Estimates, from a fitted model

For each compound: ML-estimated elastic constant C12 [gigapascals]; ML-estimated average atomic volume [Å³]; ML-estimated modulus of rigidity [GPa]; ML-estimated room-temperature thermal conductivity [W/(cm K)]
Nb2C0.93O0.07 [P-31m] 151, 13.84, 115, 0.25
Ho3Be2 [P4/mbm] 33.9, 22.3, 28.1, 0.09
CCl2 [Fm-3m] 4.68, 23.7, 4.62, 0.039
Fe0.01Cr1.99O3 [R-3c] 149, 9.60, 125, 0.14
Mo0.99Cr0.01 163, 15.47, 126, 1.5
Ge0.0299Sn0.9657Te 4.52, 31.6, 20.9, 0.025
KBaF3 22.8, 20.4, 19.4, 0.024
Ni3.04Al0.8448Ga0.0352As0.08 145, 11.38, 80, 0.21